Calculated results with some random noise added

GaN, As substitutional on N complexed with a B substitutional on Ga
functional: approximate HSE
donor level (+/0) above Ev: 0.54 eV

monoclinic HfO2 (space group P21/c), Lu on Hf's site next to Mg on Hf's site
functional: approximate HSE
remark: the host may rearrange around Lu_Hf–Mg_Hf(+1); the host may rearrange around Lu_Hf–Mg_Hf(0)
donor level (+/0) above Ev: 0.26 eV

monoclinic ZrO2, Mg substitutional on Zr complexed with a Ti substitutional on Zr
functional: approximate HSE
transition level (0/2−) above Ev: 1.32 eV

corundum (Al2O3), Ge substitutional on Al complexed with a Zn substitutional on Al
functional: approximate HSE
double donor level (2+/+) above Ev: -0.09 eV

beta-Ga2O3 (space group C2/m), Be on Ga's site next to a vacancy of Ga
functional: approximate HSE
remark: Be_Ga–v_Ga(-4) may not be converged; Be_Ga–v_Ga can rearrange into a lower defect
transition level (3−/4−) above Ev: 3.26 eV

diamond cubic Si (space group Fd-3m), In on Si's site next to a vacancy of Si
functional: approximate HSE
double acceptor level (−/2−) above Ev: 1.1 eV